Machine-learning estimates, not calculations

- ZrO2 (P42/nmc), Si migration by the interstitial mechanism, tetragonal, charge 0: ML-predicted r²SCAN migration barrier 1.49 eV
- rock-salt magnesium monoxide (Fm-3m), N diffusing interstitially, triply positive: surrogate HSE migration barrier 1.34 eV
- Si2N2O (Cmc21), Ti migration by the interstitial mechanism, orthorhombic, charge +1: ML-HSE migration barrier 0.72 eV
- BeO (P63mc), B migration by the interstitial mechanism, wurtzite, charge +1: ML-estimated r²SCAN migration barrier 1.2 eV
- ZnSe (F-43m), W migration by the interstitial mechanism, zinc-blende, charge +2: surrogate HSE migration barrier 1.16 eV
- θ-aluminum(III) oxide (C2/m), Cr diffusing interstitially, doubly positive: ML-r²SCAN migration barrier 0.79 eV
- SiGe (F-43m), Ni migration by the interstitial mechanism, ordered zinc-blende, charge +2: surrogate r²SCAN migration barrier 0.62 eV
- rhombohedral lanthanum aluminium oxide (R-3c), S diffusing interstitially, doubly positive: ML-predicted HSE migration barrier 1.66 eV
- garnet Y3Al5O12 (Ia-3d), Zr diffusing interstitially, net charge +4: estimated HSE migration barrier 1.74 eV
- rutile titanium(IV) oxide (P4_2/mnm), Fe diffusing interstitially, doubly positive: ML-predicted r²SCAN migration barrier 1.45 eV
- bulk 2H-tungsten(IV) selenide (P6_3/mmc), P diffusing interstitially, singly positive: ML-predicted HSE migration barrier 1.1 eV
- zinc-blende ZnTe (F-43m), Ti diffusing interstitially, net charge 0: surrogate HSE migration barrier 1.19 eV
- zinc-blende cadmium(II) telluride (F-43m), C diffusing interstitially, doubly positive: estimated HSE migration barrier 0.95 eV
- monoclinic hafnium(IV) oxide (P2_1/c), Pd diffusing interstitially, net charge +4: ML-r²SCAN migration barrier 3.69 eV
- 3C-carborundum (F-43m), O diffusing interstitially, doubly negative: surrogate HSE migration barrier 3.03 eV
- zinc-blende indium monophosphide (F-43m), Ge diffusing interstitially, net charge +4: ML-HSE migration barrier 2.02 eV
- TiN (Fm-3m), Ni migration by the vacancy mechanism, rock-salt, on N's site, paired with a vacancy of N: surrogate r²SCAN migration barrier 3.53 eV
- β-gallium sesquioxide (C2/m), diffusion of the Nb_Ga-V_Ga complex, triply negative: estimated r²SCAN migration barrier 2.43 eV
- ZnS (F-43m), Pd migration by the interstitial mechanism, zinc-blende, charge +1: estimated r²SCAN migration barrier 0.36 eV
- wurtzite aluminium nitride (P6_3mc), diffusion of the Br_N-V_N complex, singly positive: ML-predicted r²SCAN migration barrier 5.07 eV
- hexagonal lanthanum sesquioxide (P-3m1), Ta diffusing interstitially, net charge +5: ML-r²SCAN migration barrier 1.83 eV
- zinc-blende aluminium arsenide (F-43m), Bi diffusing interstitially, singly positive: ML-r²SCAN migration barrier 1.09 eV
- rutile tin(IV) oxide (P4_2/mnm), diffusion of the Br_O-V_O complex, singly positive: ML-predicted HSE migration barrier 3.01 eV
- bixbyite diindium trioxide (Ia-3), B diffusing interstitially, singly positive: surrogate r²SCAN migration barrier 1.58 eV